ML estimates for real and hypothetical materials (not first-principles results).

crystal & symmetry & case & theory & remark & result \\
\hline
Al0.25Ga0.75As0.5625P0.1875Sb0.25/GaP on GaAs(110) & - & - & ML-HSE06 + spin-orbit coupling & this method failed a lab check & barrier height for electrons going from Al$_{0.25}$Ga$_{0.75}$As$_{0.5625}$P$_{0.1875}$Sb$_{0.25}$ to GaP -0.1 eV \\
GaGd$_{7}$N$_{8}$ & Cm & - & ML-r²SCAN & - & isotope-pure κ$_{ph}$ at room temperature, averaged over directions (BTE, r2SCAN) 6 W m-1 K-1 \\
CrPrS$_{6}$Te & P$\bar{3}$1c & praseodymium vacancy migration, ion charge: 3, path: the easiest & ML-HSE06 on a learned potential's paths & - & E$_{m}$ 2.1 eV \\
Ag$_{4}$Au$_{2}$La$_{3}$ & C2/m & - & ML-r²SCAN & - & bulk elastic modulus 68 GPa \\
RbBa4P3O12 & Im-3m & - & ML-r²SCAN & - & m$_{h}$ 2.6 mₑ \\
PtRu$_{2}$ & P3 & - & ML-r²SCAN & - & direction-averaged coefficient of linear thermal expansion (CLTE) at room temperature 7 10⁻⁶/K \\
amorphous zinc silicon titanium oxide (Si/(Zn+Si+Ti) = 0.32, Ti/(Zn+Si+Ti) = 0.03) & - & - & ML-r²SCAN+rVV10 & a learned potential made the glass & Young's modulus E 83 GPa \\
Ca5Mo3O14 & Cc & (001) surface, from the bulk band edges & ML-r²SCAN & - & ionization potential (IP) 5.8 eV \\
Al$_{2}$B$_{6}$Ni$_{21}$ (111) & Fm$\bar{3}$m & - & ML-r²SCAN & - & DFT-r2SCAN HCOO adsorption energy -2.0 eV \\
Al$_{10}$GaMg & Cmmm & - & ML-r²SCAN & - & modulus of elasticity in shear 29 GPa \\
B$_{12}$C$_{18}$Co$_{3}$Er$_{10}$Mn$_{16}$ & Fddd & - & ML-r²SCAN & 4f levels left out & predicted bandgap 0.0 eV \\
yttrium orthovanadate & Cmcm & copper substitutional on yttrium (Cu$_{\mathrm{Y}}$) & ML-DD-RSH-CAM & further charges may be stable & transition level ε(1+/0) measured from the VBM 1.1 eV \\
InK$_{2}$O$_{6}$Pu & Fm$\bar{3}$m & strontium substitutional on potassium (Sr$_{\mathrm{K}}$), in the growth that favours it most & ML-r²SCAN with HSE06 band edges & further charges may be stable & energy of defect formation with the Fermi level at the gap centre -0.6 eV \\
N$_{6}$Re$_{3}$Ta & P6$_{3}$/mcm & - & ML-r²SCAN & - & bulk elastic modulus 262 GPa \\
Na2PuO3 & Cmc21 & - & ML-r²SCAN & - & m$_{h}$ 8 mₑ \\
Ca4Al2Si2O11 & C2 & Ti on Al's site & ML-DD-RSH-CAM & further charges may be stable & transition level ε(1+/0) measured from the VBM 4.8 eV \\